| Crystal | Functional | Predicted Eg(GaAs₀.₂₅Sb₀.₇₅) [eV] |
|---|---|---|
| GaAs₀.₂₅Sb₀.₇₅/Si₀.₉₀₆₂₅Ge₀.₀₉₃₇₅ on MgS₀.₆₈₇₅Se₀.₃₁₂₅(110) | ML-HSE06+SOC | 0.510 |